{"compound": "Ge1 P2", "space_group": "Pbam", "system": "C atom occupying a P lattice site", "method": "ML-hybrid DFT (HSE06)", "remark": "further charges may be stable", "(0/-) defect level above the top of the valence band [eV]": 0.67}
{"compound": "As2 Cd1 Ge1", "space_group": "I-42d", "system": "Al atom occupying a Ge lattice site", "method": "ML-hybrid DFT (HSE06)", "remark": "further charges may be stable", "(0/-) defect level above the top of the valence band [eV]": 0.02}
{"compound": "Hg1 Mg1 Se4 Zn2", "space_group": "I-42m", "system": "Bi atom occupying a Hg lattice site", "method": "ML-hybrid DFT (HSE06)", "remark": "further charges may be stable", "(0/-) defect level above the top of the valence band [eV]": 1.97}
{"compound": "K3(GeO3)Cl", "space_group": "R-3c", "system": "Cl vacancy", "method": "ML-hybrid DFT (HSE06)", "remark": "further charges may be stable", "(0/-) defect level above the top of the valence band [eV]": 4.84}
{"compound": "O2 Sr1", "space_group": "R-3", "system": "vacant O site", "method": "ML-hybrid DFT (HSE06)", "remark": "further charges may be stable", "(0/-) defect level above the top of the valence band [eV]": 2.45}
{"compound": "C12H10MgO5S", "space_group": "C2/c", "system": "N on O's site", "method": "ML-r2SCAN+rVV10 with HSE06 band edges", "remark": "further charges may be stable", "(0/-) defect level above the top of the valence band [eV]": 1.86}
{"compound": "Be2 Cl6 Te7", "space_group": "Pnnm", "system": "S atom occupying a Cl lattice site", "method": "ML-r2SCAN+rVV10 with HSE06 band edges", "remark": "further charges may be stable", "(0/-) defect level above the top of the valence band [eV]": 0.48}
{"compound": "La1 O12 Y7", "space_group": "C2/c", "system": "N atom occupying an O lattice site", "method": "ML-hybrid DFT (HSE06)", "remark": "further charges may be stable", "(0/-) defect level above the top of the valence band [eV]": 2.33}
{"compound": "Ba1 C2 Ce2 F2 O6", "space_group": "Cmcm", "system": "vacant F site", "method": "ML-hybrid DFT (HSE06)", "remark": "further charges may be stable", "(0/-) defect level above the top of the valence band [eV]": 4.07}
{"compound": "ordered Mg0.125Cd0.875Te", "space_group": "F-43m", "system": "Li atom occupying a Cd lattice site", "method": "ML-r2SCAN+rVV10 with HSE06 band edges", "remark": "further charges may be stable", "(0/-) defect level above the top of the valence band [eV]": 0.07}
{"compound": "K2 O12 P4 Sr1", "space_group": "I-4", "system": "K-on-Sr antisite defect", "method": "ML-hybrid DFT (HSE06)", "remark": "further charges may be stable", "(0/-) defect level above the top of the valence band [eV]": 0.77}
{"compound": "As1 F6 Li1", "space_group": "R-3", "system": "Cl atom occupying a F lattice site", "method": "ML-hybrid DFT (HSE06)", "remark": "further charges may be stable", "(0/-) defect level above the top of the valence band [eV]": 7.30}